Machine-learning estimates, not calculations

According to surrogate r2SCAN+rVV10, Cc Cu2SiS3(010) on Fm-3m Cs2SnCl6(110) has a work of separation of 0.37 J/m².

At the surrogate r2SCAN+rVV10 level, Fm-3m VN(100) grown on P4_2/mnm IrO2(110) shows a work of separation of 2.62 J/m².

According to surrogate r2SCAN+rVV10, Pnma TiSi(001) grown on Imma BaAg2(011) has a work of separation of 1.43 J/m².

According to surrogate r2SCAN+rVV10, Pmmn TaNi3(010) grown on Fm-3m HgPo(100) has a work of separation of 3.16 J/m².

At the surrogate r2SCAN+rVV10 level, P6_3/mmc Ru(10-10) grown on Pnma TlAgTe(100) (remark: this method failed a lab check: work of separation) shows a work of separation of 1.89 J/m².

According to surrogate r2SCAN+rVV10, R-3m Y2C(10-14) on Pm-3m CoAl(100) has a work of separation of 3.67 J/m².

At the surrogate r2SCAN+rVV10 level, P2_1/c MoO2(010) grown on I4/mcm Hf2Ge(112) shows a work of separation of 3.3 J/m².

At the surrogate r2SCAN+rVV10 level, Fm-3m ThSe(100) grown on I4/mmm CsAuCl3(112) (remark: this method failed a lab check: work of separation) shows a work of separation of 1.64 J/m².